Output of a DFT surrogate for known or invented materials (not simulated directly).

- ScGe2Cl8 [C2/m]: ML-DFT (r2SCAN) characteristic Debye temperature Θ 172 K
- Pd3SrS4 [Pm-3n]: ML-DFT (r2SCAN) characteristic Debye temperature Θ 331 K
- Pd6CuAg [P4/mmm]: ML-DFT (r2SCAN) characteristic Debye temperature Θ 280 K
- Mg3Ir2Zr3 [P-62m]: ML-DFT (r2SCAN) characteristic Debye temperature Θ 279 K
- La2Rh6B [Fm-3m]: ML-DFT (r2SCAN) characteristic Debye temperature Θ 322 K
- Co3MoZr [Cmcm]: ML-DFT (r2SCAN) characteristic Debye temperature Θ 389 K
- Ni7Ti3As4 [C2/m]: ML-DFT (r2SCAN) characteristic Debye temperature Θ 436 K
- Y2SrTe3 [Immm]: ML-r2SCAN+rVV10 characteristic Debye temperature Θ 234 K
- HfAg2F6 [P2/c]: ML-DFT (r2SCAN) characteristic Debye temperature Θ 190 K
- Ti2ZnTe4 [C2/m]: ML-DFT (r2SCAN) characteristic Debye temperature Θ 228 K
- Au5Pd14Y3Ca2 [Cmme]: ML-DFT (r2SCAN) characteristic Debye temperature Θ 254 K
- Zn7FeBPdPt [Pmn21]: ML-DFT (r2SCAN) characteristic Debye temperature Θ 299 K